According to ML-HSE06, the (10-2) surface of Zn2P4O12·8H2O (P-1) (from the bulk band edges) has an ionization potential of 8.6 eV.

At the ML-r2SCAN with HSE06 band edges level, a Be vacancy (VBe) in BeCdS2 (Pna2_1) (in the growth limit that most favours this defect) (remark: further charges may be stable) shows a defect formation energy E^f for a mid-gap Fermi level of 1.4 eV.

According to ML-r2SCAN+rVV10 with HSE06 band edges, a film of AgGaTe2(101) on BaSnO3(110) has a valence band offset (film relative to the substrate) of 2.7 eV.

According to ML-r2SCAN+rVV10, amorphous Hf0.37Ta0.32Ba0.31O1.85 (remark: a learned potential made the glass) has a formation energy of -3.4 eV atom⁻¹.

According to ML-r2SCAN+rVV10, GdGaO3(001) on a Ba3As2O8(01-12) substrate (remark: this method failed a lab check) has a W_sep of 1.3 J/m².

According to ML-r2SCAN with HSE06 band edges, the Se self-interstitial (Se_i) in Mg5Se4S (Immm) (in the growth limit that most favours this defect) (remark: further charges may be stable) has a defect formation energy E^f for a mid-gap Fermi level of 2.3 eV.

According to ML-HSE06, a TiBaF5(010) slab (C2/c) (from the bulk band edges) has an ionization potential of 5.7 eV.

According to ML-r2SCAN with hybrid band edges, the a-Zr0.7Zn0.3O1.24P0.31/4H-SiC interface (remark: a learned potential made the glass; this method failed a lab check) has a ΔEc (insulator relative to the semiconductor) of 0.1 eV.

At the ML-HSE06 level, SrBH2RhO5 (Immm) shows an estimated band gap of 3.0 eV.

According to ML-r2SCAN+rVV10 with HSE06 band edges, a film of PtO2(010) on RbErS2(10-14) (remark: 4f levels left out) has a valence band offset (film relative to the substrate) of -0.3 eV.

According to ML-r²SCAN, Lu2SrTe4 (Pnma) has an estimated band gap of 1.1 eV.

At the ML-HSE06 level, NbHfSe4 (C2/m) shows an estimated band gap of 0.0 eV.

At the ML-r²SCAN level, Ni6In2Pr3Sb (P6_3mc) (remark: 4f levels left out) shows an estimated band gap of 0.0 eV.

At the ML-r²SCAN level, Ni16S7 (I-43m) shows an estimated band gap of 0.0 eV.

At the ML-r²SCAN level, a neutral Mn vacancy (VMn) in Al5Co8Mn7 (R3m) (Mn-rich chemical potentials) shows a formation enthalpy of 0.9 eV.

At the ML-r2SCAN+rVV10 level, LiCl(100) on a TaAs2(20-1) substrate (remark: this method failed a lab check) shows a W_sep of 0.3 J/m².

According to ML-r²SCAN, Ca3AuZn8 (R3m) has a shear modulus of 29 GPa.

At the ML-PBEsol level, Zr3Ti2Ge3 (P312) shows a ΔEf of -0.8 eV atom⁻¹.

At the ML-r²SCAN level, Cr3O (P312) shows a Drude plasma energy ħΩ_p of 1.6 eV.

At the ML-r²SCAN level, TlAlS3 (Cmc21) shows a bulk modulus B of 28 GPa.

At the ML-r²SCAN level, ZrRu2MoSi (P4/mmm) shows a bulk modulus B of 235 GPa.

According to ML-HSE06, a Ga-on-P antisite (GaP) in GaP (gallium(III) phosphide) (F-43m) (remark: further charges may be stable) has a (1+/0) charge transition level above the VBM of 0.5 eV.

According to ML-r²SCAN, Sr6ClAu3 (P2_1/c) has a Drude plasma energy ħΩ_p of 1.7 eV.

At the ML-r2SCAN+D3 level, amorphous As23S38Sb29Se10 (remark: a learned potential made the glass) shows a formation energy of -0.1 eV atom⁻¹.